Surrogate-model predictions

ML-predicted DFT (r2SCAN) predicts that Ge migration by the interstitial mechanism in GaSb (F-43m) (zinc-blende, charge -2) has a migration barrier of 0.89 eV.
ML-predicted DFT (r2SCAN) gives Nb migration by the interstitial mechanism in ZnSe (F-43m) (zinc-blende, charge +1) a migration barrier of 1.21 eV.